Surrogate-model predictions

4H-carborundum [P63mc], In dopant on a C site neighboring a Li interstitial
functional: ML-HSE06
binding energy (positive if they attract) (between neutral defects): 2.76 eV